Formula; Space group; Theory; Cohesive energy per atom with spin-orbit coupling (SOC) [eV per atom]
YSi7Ge2; I4/mmm; ML-r²SCAN; 4.45
Na7O2Br2Cl; I4/mmm; ML-r²SCAN; 3.02
TiOs2Zn; Fm-3m; ML-r²SCAN; 5.42
tetragonal Ag6NiSb; P4/mmm; ML-r²SCAN; 2.95
monoclinic KGeF3; P2_1/m; ML-r2SCAN+rVV10; 4.15
triclinic Ca3HgGe2Te4O; P-1; ML-r2SCAN+rVV10; 3.70
Sr5Ba3Te8; R-3m; ML-r2SCAN+rVV10; 4.19
orthorhombic CaCdSe2; Pmn2_1; ML-r2SCAN+rVV10; 3.56
tetragonal Ag2FeGeTe4; I-42m; ML-r2SCAN+rVV10; 3.05
monoclinic Ag2WO5; C2/c; ML-r²SCAN; 4.64
Ca2Tl4CdAtCl9; Pnnm; ML-r2SCAN+rVV10; 3.13
orthorhombic Ni8AuSi2; Immm; ML-r²SCAN; 4.70